# A fitted model's guesses for materials that may not exist

Calculations on the GeSe monolayer/NiAl(110) interface with ML-r2SCAN+rVV10 with HSE06 band edges (remark: this method failed a lab check) yield an n-type Schottky barrier of 1.0 eV.

Calculations on triclinic C17H19SiO2 [P-1, No. 2] with ML-HSE06 hybrid DFT yield an estimated bandgap energy of 3.1 eV.

With ML-r2SCAN+rVV10 with HSE06 band edges, we obtain for a Pm-3m SrMg(100)/R-3m AgInO2(01-12) Schottky contact (remark: this method failed a lab check) an n-type Schottky barrier of -0.3 eV.

With ML-r2SCAN+rVV10, we obtain for a-Sn0.29Si0.32Se0.39 (remark: a learned potential made the glass) a gravimetric density of 4.4 g cm⁻³.

With ML-r2SCAN meta-GGA, we obtain for a-GaPOxNy (Ga:P = 93:7, O:N = 83:17) (remark: a learned potential made the glass) a dielectric constant κ (static) of 11.

Calculations on a C49-TiSi2/InP(001) stack with ML-r2SCAN meta-GGA yield an interfacial energy γ of 0.6 J/m^2.

Calculations on the (22-1) surface of GaCrS3 [C2/c] with ML-r2SCAN+U yield an ionisation energy of 6.1 eV.

With ML-r2SCAN+rVV10 with HSE06 band edges, we obtain for Pnma TiSi(001) on Pn-3m SiC2N4(110) (remark: this method failed a lab check) an n-type Schottky barrier of 2.7 eV.

Calculations on the (100) surface of TlTi6O4N4 [P-1] with ML-r2SCAN meta-GGA yield a γ_surf of 0.3 J/m^2.

Calculations on a Pm-3m TiRu(111)/R-3m YOF(0001) Schottky contact with ML-r2SCAN+rVV10 with HSE06 band edges (remark: this method failed a lab check) yield an n-type Schottky barrier of 2.3 eV.

Calculations on the Sb2Te3 monolayer/TaN(100) interface with ML-r2SCAN+rVV10 yield an unrelaxed W_sep of 1.9 J/m^2.

With ML-r2SCAN meta-GGA, we obtain for triclinic Zr2TiO6 [P-1, No. 2] an ε(0) of 21.

With ML-r2SCAN+rVV10, we obtain for rhombohedral AgPt3S3 [R32, No. 155] a free-carrier plasma frequency of 2.5 eV.

Calculations on orthorhombic Pa(PO4)F2 [Pmmn, No. 59] with ML-HSE06 hybrid DFT yield an estimated bandgap energy of 4.9 eV.

Calculations on the CuAu(101)/SnO2(110) (rutile structure) interface with ML-r2SCAN+rVV10 with HSE06 band edges yield an n-type Schottky barrier of -0.1 eV.

Calculations on triclinic Cs5CI4 [P-1, No. 2] with ML-r2SCANh yield an E_f of -1.4 eV atom⁻¹.